Crystal; Space group; Method; Intrinsic resistivity at 300 K [μΩ-cm]
BaPdSi3; I4mm; ML-PBEsol with spin–orbit coupling; 25.4